A machine-learned model estimated all of the following values to approximate the stated functional; they are not calculations or measurements. Some random noise has been added.

Turning to a single W interstitial as a nearest neighbour of one H atom in place of a host O atom in ZrSiO4, the ML-predicted HSE06 pair binding energy (energy of the isolated neutral defects minus that of the neutral pair) amounts to 2.8 eV.
ML-predicted HSE06 neutral-pair binding energy for a single F interstitial trapped at the B monovacancy in zinc-blende BAs: 3.5 eV.
The ML-predicted HSE06 data give the binding energy (neutral pair relative to its separate neutral parts, positive if bound) for a pair of adjacent defects in bulk 2H-WSe2 comprising the Hf interstitial and the B_W substitutional defect as 4.5 eV.
What does ML-predicted r2SCAN give for the separation energy per unit area (after relaxation, impurity kept on the side that minimizes the energy) of a layer of Cr(110) on a substrate of anti-CdI2-type Ta2C(01-11) with O at an areal density of 9.2 nm^-2 sandwiched between them (remark: not checked against measurements)? 2.4 J/m2.
The predicted defect-defect binding energy for a single Pd atom replacing Hf and the O vacancy on neighbouring sites in HfSiO4 (I41/amd) (remark: all defects neutral), using ML-predicted HSE06, is about 5.2 eV.
Using ML-predicted r2SCAN+rVV10, we find that the work of separation (relaxed, with the impurity staying on whichever surface gives the lower energy) for the RuAl(110)-on-ReB2(10-10) (rhenium diboride structure) interface carrying Cl at an areal density of 2.8 nm^-2 (remark: this method has passed no lab check, and failed one on pairs that react) is 1.68 J/m².
For the best-site segregation energy for Ni at an interstitial site at the plane of contact between Hf and Si(110) (remark: an idealized interface), the ML-predicted r2SCAN value is -2.5 eV.
With exchange and correlation described by ML-predicted HSE06, the pair binding strength (energy by which the neutral pair lies below its separate neutral constituents) for a complex of Bi at a site normally held by P and the O-on-P substitution at nearest-neighbour separation in zinc-blende GaP is 0.0 eV.
The predicted binding energy (separated minus paired, all defects neutral) for Y2O3 (Ia-3) containing a vacancy left by a missing O atom and Nb at a site normally held by Y as nearest neighbours, using ML-predicted HSE06, is about 0.4 eV.
The ML-predicted r2SCAN result for the bulk-to-interface segregation energy of a single Li interstitial at the amorphous Dy0.6Hf0.4O1.7/SiGe3(001) interface (remark: an idealized interface; a learned potential made the glass) is -2.4 eV.
Estimated neutral complex binding energy for a pair of adjacent defects in Al2O3 (C2/m) comprising a single Ni interstitial and one Sb atom in place of a host O atom (ML-predicted HSE06): 3.7 eV.
The ML-predicted r2SCAN result for the segregation energy of Au at an interstitial site at an interface site in the amorphous Al2O3/Si(001) stack (remark: an idealized interface; a learned potential made the glass) is -1.3 eV.
Our ML-predicted HSE06 estimate of the binding energy (separated minus paired, all defects neutral) for the first-neighbour pair formed by P on the Ga sublattice and a vacant Ga site in GaSb (F-43m) is 1.63 eV.
Within the ML-predicted r2SCAN approximation, the interfacial work of separation for an interface holding 9.1e14 H atoms per square centimetre between Au(001) and rock salt-type NaCl(110) (remark: not checked against measurements) takes the value 0.1 J/m2.
